## amorphous Ni0.58Co0.32Si0.1
ML-DFT (r2SCAN) results
remark: a learned potential made the glass; the modulus is about 15% above a fully relaxed glass's
modulus of elasticity: 139 GPa

## amorphous Bi0.44P0.4Si0.16O1.98
ML-r2SCAN+rVV10 results
remark: a learned potential made the glass
density (d): 5.54 g/cm³

## TiAl (110) [P4/mmm]/HfO2 (110) [Pca21]
ML-r2SCAN+rVV10 results
remark: this method failed a lab check
ideal work of separation: 2.01 J m⁻²

## rhombohedral LAO (R-3c, No. 167), N-on-O substitution (N_O)
ML-hybrid DFT (HSE06) results
remark: further charges may be stable
trap level Et − Ev (0/-): 1.99 eV